Q: What does ML-r²SCAN give for hexagonal Y5Al5Si (space group #187)?
A: The unscreened free-carrier plasma energy ħω_p is 2.43 eV.

Q: What does ML-r²SCAN give for orthorhombic Ti7Zn5Ni6Ru3Rh3 (space group #65)?
A: The theoretical density is 8.50 g/cm^3.